| Compound | Symmetry | Case | Functional | Remark | Result |
|---|---|---|---|---|---|
| Li4Zr3O8 | P2/c | (010) surface | ML-r²SCAN | - | ionization energy 6.1 eV |
| EuScAl2SbIr4O16 | P-1 | - | ML-HSE06 | - | predicted band gap 0.1 eV |
| β-Ga2O3 (-201)/Pd2B interface | - | - | ML-r²SCAN | - | interface energy 0.9 J/m² |
| LuCuO2 | R-3m | O monovacancy | ML-r2SCAN with HSE06 band edges | further charges may be stable | transition level above valence band (+1/0) 1.2 eV |
| Ge/Al0.25Ga0.75As on AlAs(110) | - | - | ML-HSE06 with spin–orbit coupling | this method failed a lab check | electron barrier from the first layer into the second 0.2 eV |
| Ni6Al5 | P21/m | Ni–Al exchange defect, charge: 0 | ML-r²SCAN | - | energy to exchange two nearby atoms 1.3 eV |
| Ba3CaRuO6 | Immm | - | ML-r²SCAN | - | electronic permittivity by r2SCAN 5.1 |
| Be2AlPN4 | Pnma | - | ML-r²SCAN | - | hole mass 1.4 m_e |
| CdAs2O6 | R3m | neutral O vacancy, O-rich | ML-r²SCAN | - | formation energy 3.2 eV |
| BiGaTeO6 (0001) surface | P312 | - | ML-RPBE | - | adsorption energy of H by RPBE 0.0 eV |
| Mg (10-10)/AlN (11-20) stack, coincidence cell 2 | - | - | ML-r2SCAN+rVV10 with HSE06 band edges | this method failed a lab check | electron barrier 2.6 eV |
| AcC6N9 | Cmcm | - | ML-HSE06 | - | electronic permittivity 2.8 |
| melt-quenched amorphous Si0.54Ta0.31Sc0.15OxNy (N/(N+O) = 0.25) | - | - | an ML model of a learned potential | - | density 4.5 g/cm³ |
| Ba2UCrPbO9 | Pcca | at 300 K | ML-r2SCAN+U | - | isotopically pure lattice thermal conductivity 1.3 W/(m K) |
| V (110) on LaGaO3 (120) | - | - | ML-r2SCAN+rVV10 | this method failed a lab check | work of separation 2.9 J/m² |
| Mg33Sc12Mn3Si4 | Pm-3m | - | ML-PBEsol | - | phonon-limited resistivity at 300 K 63 μΩ cm |
| Pr3SnN | Pbam | - | ML-r²SCAN | - | bulk modulus 72 GPa |
| Ga2AsP (001)/AuZn interface | - | - | ML-r²SCAN | - | interface energy 0.7 J/m² |
| GaN (10-10)/NiBi2 interface | - | - | ML-r2SCAN with HSE06 band edges | this method failed a lab check | electron barrier 1.2 eV |
| interface of GaP0.9375As0.0625 with Al0.25Ga0.75As0.125P0.875, coherently strained to (001)-oriented GaAs | - | - | ML-HSE06 with spin–orbit coupling | this method failed a lab check | electron barrier from the first layer into the second 0.0 eV |
| DyPtSn | P63mc | Pt–Sn exchange defect, charge: 0 | ML-r²SCAN | - | energy to exchange two nearby atoms 2.1 eV |
| 1L-BiOCl on a ZrSiSe electrode | - | - | ML-r2SCAN+rVV10 with HSE06 band edges | this method failed a lab check | electron barrier 0.2 eV |
| AgInTeS | Cc | Nd dopant on an Ag site | ML-r2SCAN+rVV10 with HSE06 band edges | further charges may be stable; 4f levels left out | transition level above valence band (+1/0) 1.1 eV |
| Nd4GeTe3 | I4/mmm | - | ML-r²SCAN | - | bulk modulus 61 GPa |